Rough figures, taken from calculations and perturbed at random

Calculations on a single Ge vacancy in the first coordination shell of the Ge monovacancy in germanium with approximate HSE06 yield an energy gain upon v_Ge(-1) + v_Ge(-1) → v_Ge–v_Ge(-2) of 1.73 eV.
With approximate HSE06, we obtain for Ga on Al's site next to Y on Al's site in alpha-Al2O3 a E_B (neutral) of -0.28 eV.
Calculations on As on Ga's site next to Sn on Ga's site in zinc-blende GaAs (F-43m) with approximate HSE06 yield a complex binding energy for total charge +2 of -0.09 eV.
Calculations on a complex of gallium in place of one cadmium atom and gallium substituting for cadmium in sphalerite-type CdTe with approximate HSE06 yield a binding energy (positive if they attract) (Fermi level at mid-gap) of -0.63 eV.
With approximate HSE06, we obtain for a complex of a hydrogen atom at an interstitial site and a hydrogen interstitial in m-ZrO2 a 0/-2 thermodynamic level (from VBM) of 4.37 eV.
Calculations on an interstitial H atom as a nearest neighbour of a vacant As site in zinc-blende AlAs with approximate HSE06 yield a binding energy at E_F = the conduction band's bottom of 0.75 eV.
With approximate HSE06, we obtain for the V_Ge-V_O pair in alpha-quartz GeO2 (P3121) (remark: v_Ge–v_O can rearrange into a lower defect; v_Ge can rearrange into a lower defect) a binding energy evaluated at the host's own trapped hole's level of 1.1 eV.
With approximate r2SCAN, we obtain for diffusing Br interstitials [-1] in ZnS (zinc-blende) a kinetic barrier to long-range diffusion (in all three dimensions) of 0.5 eV.
Calculations on the Al_Hf-Si_Hf complex in monoclinic HfO2 with approximate HSE06 (remark: the host may rearrange around Al_Hf–Si_Hf(+1)) yield a binding energy for Al_Hf(0) + Si_Hf(+1) → Al_Hf–Si_Hf(+1) of 0.75 eV.
With approximate HSE06, we obtain for interstitial C in charge state 0 in InGaAs2 (P-4m2) (ordered zinc-blende, unpaired electrons: 2) (remark: The search reached its limit of time before it had tried every likely hop, so a lower path is likelier than usual; In r2SCAN, with 0 unpaired electrons, a form that isn't compact lies up to 0.2 eV below the one that the barrier counts from; In r2SCAN, at the highest saddle, a mostly filled level lies 0.22 eV above the host's conduction edge, so with that method's gap the defect may not hold this charge there; In HSE06 the form with 0 unpaired electrons is 0.08 eV lower, and its own barrier is 0.68 eV) a kinetic barrier to long-range diffusion (within the (0 0 1) plane) of 1.25 eV.
With approximate HSE06, we obtain for a vacancy on the P site beside S in place of one P atom in cubic GaP (remark: the host may rearrange around S_P–v_P(0); S_P–v_P can rearrange into a lower defect; v_P can rearrange into a lower defect) a binding energy (positive if they attract) (S_P(+1) + v_P(-1) → S_P–v_P(0)) of 0.47 eV.
Calculations on a vacancy of N next to a vacancy of Si in orthorhombic Si2N2O with approximate HSE06 (remark: v_N–v_Si(-2) can rearrange into a lower defect; v_N–v_Si(-3) can rearrange into a lower defect; v_N–v_Si(-3) may not be converged; v_N–v_Si can rearrange into a lower defect) yield a transition level for -2/-3 relative to the VBM of 3.3 eV.